Machine-learning estimates, not calculations

Q: What does ML-HSE06 hybrid DFT give for interstitial Mn next to interstitial Na in beta-Ga2O3 in C2/m?
A: The association energy for Mn_i^••• + Na_i^• ⇌ (Mn_i-Na_i)^•••• (isolated defects minus complex) is -0.89 eV.